These calculated values have been blurred a little, so none is exact.

Turning to monolayer PbI2 on graphite, the approximate r2SCAN+rVV10 unrelaxed work of adhesion amounts to about 0.32 J/m^2.
We report the approximate r2SCAN energy required to form a vacancy for silver-vacancy-assisted migration of silver-site nickel in metallic silver (Fm-3m, fcc) as about 0.95 eV.
Approximate r2SCAN energy of the lowest-lying structure found with net charge -2 and pair distance 4.93 Å, referenced to the closest pair for N on O's site next to N on O's site in ZrSiO4 (I41/amd): -0.16 eV.
For the pair binding energy (positive = bound) for B_Mg^{+1} + N_O^{+3} → (B_Mg-N_O)^{+4} of the complex formed by a boron-on-magnesium substitution and a nitrogen-on-oxygen substitution (BMg–NO) in magnesium monoxide (Fm-3m) (remark: B_Mg–N_O(+4) has rearranged away from the named sites; B_Mg–N_O(+4) may not be converged), approximate PBE0 yields 3.46 eV.
Approximate r2SCAN energy of the lowest-lying structure found with net charge -1 and pair distance 4.26 Å, referenced to the closest pair for the complex formed by a fluorine-on-oxygen substitution and a zinc-on-tin substitution (FO–ZnSn) in rutile tin(IV) oxide: about 0.91 eV.
Next is the Cu Σ5(210) GB with a vacancy at its small-volume site (2× supercell), where approximate r2SCAN puts the E_seg per defect at -1.02 eV.
In approximate r2SCAN+rVV10 with HSE06 band edges, the conduction band offset (GaS relative to PbBi2Te4) associated with a GaS/PbBi2Te4 heterobilayer is about 1.47 eV.
The predicted 3D migration energy Em (upper bound) for Au_i diffusion in yttrium oxide fluoride (R-3m, rhombohedral, singly negative) (remark: In r2SCAN a form with the displaced host atom further from the guest, or the host further rearranged, lies up to 0.4 eV below the lowest compact form), using approximate r2SCAN, is about 2.13 eV.
Modelling an interfacial Bi_Ge or Bi_Si defect in the Si0.5Ge0.5/Si(001) heterostructure (1.69×10¹⁴ atoms/cm²) (remark: the alloy is an ordered stand-in) with approximate r2SCAN, one finds that the energy at the Ge site in bulk Si0.5Ge0.5 relative to the main interface site is 0.07 eV.
Within approximate HSE06, the metastable E(+1/0) - E_VBM for the complex formed by a fluorine-on-oxygen substitution and hydrogen at an interstitial site (F_O–H_i) in wurtzite zinc monoxide (P6_3mc) comes to about 1.1 eV.
Within approximate HSE06 + spin-orbit coupling, the conduction band offset (AlAs0.6875P0.3125 relative to Al0.3125Ga0.6875As) for the interface of Al0.3125Ga0.6875As with AlAs0.6875P0.3125 grown on GaAs(001) comes to about -0.08 eV.
With exchange and correlation described by approximate r2SCAN, the 2D migration barrier in the (0 0 1) plane for Mo migration by the interstitial mechanism in InGaAs2 (P-4m2, ordered zinc-blende, charge +2, unpaired electrons: 2) (remark: The search reached its limit of time before it had tried every likely hop, so a lower path is likelier than usual; If the spin changes on the way, to 4 unpaired electrons, the barrier in r2SCAN could be as low as 0.62 eV; If the spin changes on the way, to 4 unpaired electrons, the barrier in HSE06 could be as low as 0.62 eV) is 1.3 eV.
At the approximate r2SCAN level, the solute-vacancy binding energy (positive when binding is favorable) for ruthenium-vacancy-assisted migration of ruthenium-site tin in elemental ruthenium (P6_3/mmc, hcp) is about 0.60 eV.
